Estimates, from a fitted model

# ML-estimated band gap energy [electron volts]; ML-estimated total thermal conductivity [W/m·K]
CsY<sub>0.92</sub>Sm<sub>0.08</sub>HgS<sub>3</sub> | 3.1 0.68
FeKGe<sub>5</sub>O<sub>12</sub> | 3.2 3.0
triclinic SrNiI<sub>4</sub>O<sub>12</sub> (#1) | 3.3 1.2
Ga0.5Sb1.5Te0.15 | 0.56 1.7
Ba0.7Mg0.3O | 4.8 1.6
Cd<sub>0.58</sub>Mg<sub>0.42</sub>Te | 2.3 1.9
rhombohedral Mg<sub>3</sub>Li<sub>6</sub>P<sub>4</sub>S<sub>16</sub> (#160) | 3.5 1.9
Cs2MgSn3S8 | 2.6 0.77
CsPSe<sub>2</sub> | 2.1 0.9
K2BaSiSe4 | 3.3 0.9
Ga<sub>0.796</sub>In<sub>0.204</sub>As<sub>0.38</sub>Sb<sub>0.62</sub> | 0.58 4.9
V<sub>0.7</sub>Cr<sub>0.3</sub>OI | 1.3 3.2
BaAsS3 | 2.8 1.0
Ag<sub>3</sub>PSe<sub>4</sub> | 1.6 0.33
Sm<sub>1.8</sub>Rh<sub>0.2</sub>O<sub>3</sub> | 2.8 1.9
Cu0.5Ge0.5Mn0.5Pb1.75S4 | 1.3 0.70
LiMnNb<sub>0.2</sub>Ta<sub>0.8</sub>O<sub>4</sub> | 2.8 2.3
O<sub>6</sub>Y<sub>3.6</sub>In<sub>2.4</sub> | 1.9 11
KAl(SnSe3)2 | 2.0 0.67
Ag<sub>3</sub>NaSe<sub>2</sub> | 0.9 0.36
Ba<sub>0.96</sub>Zn<sub>0.04</sub>Te | 3.1 2.6
SrTe<sub>2</sub>S<sub>2</sub>I<sub>4.2</sub>O<sub>6</sub>F<sub>1.8</sub> | 2.5 1.0
CdLiAs | 0.60 4.4
HgGa<sub>2</sub>S<sub>1.5</sub>Te<sub>2.5</sub> | 1.7 1.0
Ag<sub>3</sub>CeLi<sub>2</sub>Te<sub>4</sub> | 0.9 0.70
FePH<sub>2</sub>O<sub>5</sub> | 2.7 4.5
Ca<sub>0.94</sub>Sr<sub>0.06</sub>V<sub>3</sub>O<sub>7</sub> | 2.1 3.7
monoclinic TeP<sub>2</sub> (#14) | 1.3 4.8
ZrI<sub>4</sub> | 2.4 0.75
CuAl<sub>0.94</sub>In<sub>0.06</sub>S<sub>2</sub> | 3.3 3.0
Sb<sub>2</sub>Te<sub>2.94</sub>Se<sub>0.06</sub> | 0.28 1.1
In<sub>0.1</sub>Ga<sub>0.91</sub>Sb<sub>0.9</sub>As<sub>0.09</sub> | 0.62 6.5